Machine-learning estimates, not calculations

At the estimated r²SCAN+rVV10 level, hexagonal Zn(0001) grown on cubic AlP(111)A (remark: this method failed a lab check: work of separation) shows a work of separation of 1.2 J/m².
At the estimated r²SCAN+rVV10 level, tetragonal PbTiO3(100) grown on tetragonal LaCuOSe(101) shows a work of separation of 1.5 J/m².
According to estimated r²SCAN+rVV10, cubic ScAl3(111) grown on cubic BaNbO3(100) has a work of separation of 1.8 J/m².
According to estimated r²SCAN+rVV10, R-3m PtCoO2(01-12) on Pmn21 WTe2(001) has a work of separation of 0.7 J/m².
At the estimated r²SCAN+rVV10 level, cubic ScRh3(111) grown on cubic Ir(111) shows a work of separation of 5.3 J/m².
According to estimated r²SCAN+rVV10, hexagonal HfB2(0001) grown on tetragonal VNi3(112) has a work of separation of 5.3 J/m².
According to estimated r²SCAN+rVV10, Cu3Au(111) on MoB2(01−12) (rhombohedral MoB2 structure) (remark: this method has passed no lab check, and failed one on pairs that react) has a work of separation of 3.2 J/m².
According to estimated r²SCAN+rVV10, the interface between Bi(0001) and brookite-type TiO2(110) (remark: this method failed a lab check: a work of adhesion's change between two substrates) has a work of separation of 0.4 J/m².
At the estimated r²SCAN+rVV10 level, cubic TbZn(100) grown on cubic HfN(100) shows a work of separation of 2.5 J/m².
According to estimated r²SCAN+rVV10, Pm-3n V3Si(100) on Pm-3m PrHg(111) has a work of separation of 2.6 J/m².
According to estimated r²SCAN+rVV10, cubic VH2(111) grown on tetragonal Ba2HfS4(001) (remark: this method failed a lab check: work of separation) has a work of separation of 0.6 J/m².
According to estimated r²SCAN+rVV10, cubic Nb3Sn(111) grown on trigonal MgI2(0001) (remark: this method failed a lab check: work of separation) has a work of separation of 0.6 J/m².
At the estimated r²SCAN+rVV10 level, Ce(001) on HfO2(110) (polar orthorhombic hafnia structure) (remark: this method failed a lab check: a work of adhesion's change between two substrates) shows a work of separation of 2 J/m².
According to estimated r²SCAN+rVV10, tetragonal La2BiO2(101) grown on hexagonal Re(0001) has a work of separation of 2 J/m².
At the estimated r²SCAN+rVV10 level, Na(110) on NaCl(110) (rock salt structure) (remark: this method failed a lab check: a work of adhesion's change between two substrates) shows a work of separation of 0.3 J/m².
According to estimated r²SCAN+rVV10, cubic Fe(110) grown on tetragonal Ba3In2O6(001) (remark: this method failed a lab check: work of separation) has a work of separation of 1.1 J/m².
According to estimated r²SCAN+rVV10, orthorhombic Cu3Al(021) grown on hexagonal Mg(10-10) has a work of separation of 2 J/m².
At the estimated r²SCAN+rVV10 level, hexagonal TaB2(10-12) grown on cubic PtAs2(110) (remark: this method failed a lab check: work of separation) shows a work of separation of 2.7 J/m².
At the estimated r²SCAN+rVV10 level, tetragonal Mo2N(101) grown on hexagonal CrSi2(10-10) (remark: this method failed a lab check: work of separation) shows a work of separation of 5.4 J/m².
At the estimated r²SCAN+rVV10 level, tetragonal Si3Ge(110) [diamond structure (100)] grown on cubic RuS2(100) shows a work of separation of 2.2 J/m².
According to estimated r²SCAN+rVV10, orthorhombic K2PtS2(011) grown on cubic PtAs2(110) has a work of separation of 0.4 J/m².
According to estimated r²SCAN+rVV10, Cmcm ZrSi2(021) on Pnma PtSi(101) has a work of separation of 2.8 J/m².
According to estimated r²SCAN+rVV10, cubic RuAl(110) grown on hexagonal CaAgAs(10-10) (remark: this method failed a lab check: work of separation) has a work of separation of 2.4 J/m².
At the estimated r²SCAN+rVV10 level, P-3m1 Ni2In3(10-10) on Pmmn Cu3Sn(001) shows a work of separation of 2.7 J/m².
At the estimated r²SCAN+rVV10 level, W(110) [Pm-3n] grown on tetragonal Mo2N(001) shows a work of separation of 4.2 J/m².
According to estimated r²SCAN+rVV10, the interface between RuAl(110) and NbN(001) (remark: this method has passed no lab check, and failed one on pairs that react) has a work of separation of 3.1 J/m².
According to estimated r²SCAN+rVV10, P4/mmm TlAlF4(001) on P-1 HfZrO4(001) [baddeleyite (001)] has a work of separation of 0.4 J/m².
According to estimated r²SCAN+rVV10, Fm-3m Pt(100) on P4/nmm AgLaOS(102) (remark: this method failed a lab check: work of separation) has a work of separation of 2.1 J/m².
According to estimated r²SCAN+rVV10, P21/c Pd7Se2(10-1) on Pm-3n V3Si(100) has a work of separation of 4.2 J/m².
At the estimated r²SCAN+rVV10 level, tetragonal KrF2(112) grown on tetragonal Ba3In2O6(001) shows a work of separation of 0.5 J/m².
At the estimated r²SCAN+rVV10 level, GaSe(0001) [P-6m2] grown on orthorhombic InGaN2(110) [wurtzite (10-10)] shows a work of separation of 0.4 J/m².
At the estimated r²SCAN+rVV10 level, Pm-3m LaPd3(110) on R-3m KLaS2(10-14) (remark: this method failed a lab check: work of separation) shows a work of separation of 1.4 J/m².